Estimated by a model fitted to DFT

Crystal; Functional; Remark; Result
Rh(111) on top of NiGe(111) (MnP type); surrogate r²SCAN+rVV10; this method has passed no lab check, and failed one on pairs that react; separation work 3.9 J m⁻²
hexagonal Y5Ge3(10-10) on hexagonal Cr2AlC(10-10); surrogate r²SCAN+rVV10; -; ideal work of separation (W_sep) 2.1 J m⁻²
Fm-3m Pd(100) on Im-3m Ta(110); surrogate r²SCAN+rVV10; -; ideal work of separation (W_sep) 5.8 J m⁻²
hexagonal Zr3Al3C5(0001) on cubic ScB12(111); surrogate r²SCAN+rVV10; -; ideal work of separation (W_sep) 3.2 J m⁻²
orthorhombic SrSn(111) on α-V3S(110); surrogate r²SCAN+rVV10; -; ideal work of separation (W_sep) 1.5 J m⁻²
C2/m As2Te3(100) on I41/amd Mg2NF(100); surrogate r²SCAN+rVV10; -; ideal work of separation (W_sep) 0.4 J m⁻²
cubic Ca(111) on hexagonal Nb3Se4(10-10); surrogate r²SCAN+rVV10; -; ideal work of separation (W_sep) 1.5 J m⁻²
P42/mnm MoO2(100) on Pm-3m SrHg(110); surrogate r²SCAN+rVV10; -; ideal work of separation (W_sep) 1.8 J m⁻²
F-43m GaSb(100) on I-42d CdSiAs2(101); surrogate r²SCAN+rVV10; -; ideal work of separation (W_sep) 0.7 J m⁻²
bcc Cr(100) on hexagonal Ti(0001); surrogate r²SCAN+rVV10; -; ideal work of separation (W_sep) 3.6 J m⁻²
Pb(001) on top of LaAlO3(11−20) (rhombohedral perovskite type); surrogate r²SCAN+rVV10; this method failed a lab check: a work of adhesion's change between two substrates; separation work 0.5 J m⁻²
bcc W(110) on orthorhombic Cu3Ge(001); surrogate r²SCAN+rVV10; -; ideal work of separation (W_sep) 3.7 J m⁻²
cubic DyH2(110) on α-BiNbO4(010); surrogate r²SCAN+rVV10; this method failed a lab check: work of separation; ideal work of separation (W_sep) 1.7 J m⁻²
monoclinic CoGe(001) on orthorhombic CaCl2(010); surrogate r²SCAN+rVV10; this method failed a lab check: work of separation; ideal work of separation (W_sep) 0.8 J m⁻²
P-6m2 NbN(10-10) on P42/mnm TaO2(110); surrogate r²SCAN+rVV10; -; ideal work of separation (W_sep) 0.8 J m⁻²
P63/mmc PdTe(10-10) on P6422 TaSi2(0001); surrogate r²SCAN+rVV10; -; ideal work of separation (W_sep) 2.2 J m⁻²
Zr(0001) on top of BaF2(111) (fluorite type); surrogate r²SCAN+rVV10; this method failed a lab check: a work of adhesion's change between two substrates; separation work 0.9 J m⁻²
I-42d SiO2(101) on P3121 GaPO4(0001); surrogate r²SCAN+rVV10; -; ideal work of separation (W_sep) 2.9 J m⁻²
monoclinic ZnWO4(110) on hexagonal Mg3BN3(10-12); surrogate r²SCAN+rVV10; -; ideal work of separation (W_sep) 1.8 J m⁻²
hexagonal WS2(0001) on orthorhombic CaCl2(010); surrogate r²SCAN+rVV10; -; ideal work of separation (W_sep) 0.2 J m⁻²
P-3m1 NiTe2(0001) on Fd-3m C(111); surrogate r²SCAN+rVV10; this method failed a lab check: work of separation; ideal work of separation (W_sep) 2.3 J m⁻²
hexagonal ScTe(10-13) on fcc Pt(100); surrogate r²SCAN+rVV10; -; ideal work of separation (W_sep) 4.2 J m⁻²
hexagonal Si3N4(0001) on trigonal CaMg2As2(0001); surrogate r²SCAN+rVV10; -; ideal work of separation (W_sep) 2.5 J m⁻²
Cd(0001) on LaOCl(001) (matlockite structure); surrogate r²SCAN+rVV10; this method failed a lab check: a work of adhesion's change between two substrates; separation work 0.3 J m⁻²
cubic CdS(100) on half-Heusler VFeSb(110); surrogate r²SCAN+rVV10; -; ideal work of separation (W_sep) 2.2 J m⁻²
I4/mcm CuAl2(101) on Cmcm CaAg(010); surrogate r²SCAN+rVV10; -; ideal work of separation (W_sep) 2 J m⁻²
tetragonal PbClF(001) on orthorhombic CuSbS2(001); surrogate r²SCAN+rVV10; -; ideal work of separation (W_sep) 0.3 J m⁻²
Pm-3n W(100) on Pnma SrCO3(101); surrogate r²SCAN+rVV10; this method failed a lab check: work of separation; ideal work of separation (W_sep) 1.3 J m⁻²
rhombohedral Zr3O(0001) on hexagonal BeO(0001)A; surrogate r²SCAN+rVV10; this method failed a lab check: work of separation; ideal work of separation (W_sep) 3.1 J m⁻²
Be(0001) on top of ZrO2(110) (polar orthorhombic hafnia structure); surrogate r²SCAN+rVV10; this method failed a lab check: a work of adhesion's change between two substrates; separation work 1.6 J m⁻²
MAX-phase Ti2GaN(0001) on orthorhombic Fe3Al2Si4(001); surrogate r²SCAN+rVV10; -; ideal work of separation (W_sep) 4.2 J m⁻²
rhombohedral Ti2O3(0001) on B2 TiRe(111); surrogate r²SCAN+rVV10; -; ideal work of separation (W_sep) 3 J m⁻²